Estimates, from a fitted model

For each compound: ML-estimated thermal conductivity λ [W/(m K)]; ML-estimated Debye temperature Θ_D [K]
ordered LaSb₀.₅As₀.₅ | 2.5 247
BeZn3Te4 | 6.8 246
SmAlS₃ (samarium aluminum sulfide) | 1.3 348
Zr₁.₁₂Ir₀.₄₉Ag₀.₄₉Sb₀.₉ (zirconium iridium silver antimonide) | 4.0 248
CaAg₂SnSe₄ (calcium silver tin selenide) | 0.46 161
MnZrS₃ (manganese zirconium sulfide) | 1.8 299
Hf₂P₇Rh₁₂ | 3.9 326
GdAs₅ (gadolinium arsenide) (P2₁/m) | 2.1 252
Sc₂SrS₂F₄ | 3.0 409
AgDyS₂ (silver dysprosium sulfide) | 1.0 224
Hf₀.₈Eu₀.₂O₁.₉ (hafnium europium oxide) | 3.4 418
EuSbSe2O | 1.2 205
In₄Cu₁₂Se₁₃ (indium copper selenide) (I-43m) | 1.6 212
CoPO | 15 638
Zr0.952Sb0.9Ir0.98S0.168 | 5.3 287
LiY₀.₉Lu₀.₁F₄ (lithium yttrium lutetium fluoride) (I4₁/a) | 5.1 418
Cs₂PbBr₂ (cesium lead bromide) | 0.37 109
Ag₃Fe₃HfY₂S₁₁ | 0.9 262
Ca₄ErB₂.₇C₀.₃O₁₀ | 2.3 495
LaSe₃ (lanthanum selenide) | 6.0 216
Ga₂Fe intermetallic | 3.2 401
Sr₁.₂Ba₀.₈AgTeO₆ | 1.6 334
K2Mg3GeAs4 (I4/mmm) | 2.4 266
Sr₂Zn₇F₁₈ (strontium zinc fluoride) | 1.8 342
Cd₀.₁₄Zn₀.₈₆Te (cadmium zinc telluride) (F-43m) | 3.9 211
K₃SbS₃ | 1.1 197
SrEr₂S₄ (strontium erbium sulfide) (Pnma) | 2.0 285
Sm₃Al₅O₁₂ (samarium aluminum oxide) | 8 638
Ca₇Sb₈S₁₉ | 1.2 251
Ga₃SiSe₂ | 5.1 258
BaCeAg₂Se₄ (barium cerium silver selenide) | 0.57 187
CsYS₂ (cesium yttrium sulfide) | 2.3 268